Estimates from a network trained on simulations.

Within ML-DFT-r2SCAN, monoclinic In2Pd4Zn3 (space group C2/m) is found to have a plasma frequency of 6.9 eV.
I4/mmm In(110) on F-43m InP(110), fit 2 was studied in ML-r2SCAN+rVV10 (remark: this method failed a lab check), where its work of separation equals 0.9 J/m².